Crystal  Symmetry  Theory  Result
Ho2Te3  P-3m1  ML-HSE06 hybrid DFT  electronic permittivity 7.7
CsPrZnTe3  Cmcm  ML-r2SCAN+rVV10 and HSE06  electronic permittivity 6.0
RaIr4S8  C2/m  ML-HSE06 hybrid DFT  electronic permittivity 10
CsAu(IO3)4  C2  ML-HSE06 hybrid DFT  electronic permittivity 3.6
SrCoAsO  P6_3mc  ML-HSE06 hybrid DFT  electronic permittivity 8
Cs4MgBiP  P-1  ML-r2SCAN meta-GGA  electronic permittivity 6.0
Co3Sb4O6F6  R3  ML-HSE06 hybrid DFT  electronic permittivity 3.4
Sr2AgAuO4  P3  ML-r2SCAN meta-GGA  electronic permittivity by r2SCAN 5.0
Mg3ZrTiAu3O10  P-1  ML-r2SCAN meta-GGA  electronic permittivity by r2SCAN 6.8
Mg4DyO(BO3)3  P2_1/m  ML-r2SCAN meta-GGA  electronic permittivity 2.9
Sr4CaBaAl4N8  C2  ML-r2SCAN meta-GGA  electronic permittivity by r2SCAN 5.3
BiVO4  I4_1/a  ML-HSE06 hybrid DFT  electronic permittivity 5.9
Ca3P14  P21/c  ML-r2SCAN meta-GGA  electronic permittivity by r2SCAN 7.4
BaSr2O3  Immm  ML-HSE06 hybrid DFT  electronic permittivity 3.5
HgEr2O6  P6_3/mmc  ML-HSE06 hybrid DFT  electronic permittivity 4.2
Cs3TlTh2Te6  C2/m  ML-r2SCAN and r2SCAN+rVV10  electronic permittivity 6.3